LaFTe (P1̄) / ML-r2SCAN + SOC / magnitude of the valence-band spin splitting 0.00 meV
CaPd₉In₂ (P4/mmm) / ML-r2SCAN / Im(ε) at 633 nm 23.0
Cd₃MnSe₄ (P4̄3m), evaluated at temperature T = 300 K / ML-r2SCAN / κ_lat (grain size 100 nm) 2.43 W/(m·K)
Cs₅CeNdAs₂O₉ (Cm), evaluated at temperature T = 300 K / ML-r2SCAN+rVV10 / heat-capacity-weighted mean anharmonic linewidth relative to frequency (%) 4.73
Mo2MnGe (Pmc21) / ML-r2SCAN (remark: probably metallic, and in good metals electrons carry most of the heat) / minimum lattice thermal conductivity 1.14 W/(m·K)
La6Al2In5Ni2Ag (P2/m) / ML-r2SCAN / bulk resistivity × electron mean free path 31.3 ×10⁻¹⁶ Ω m²
FeCu3W2Au2 (P-3m1) / ML-r2SCAN / smallest intraband plasma frequency 2.49 eV
double perovskite Ca₂NiOsO₆ / ML-r2SCAN+U / n(589 nm) 2.33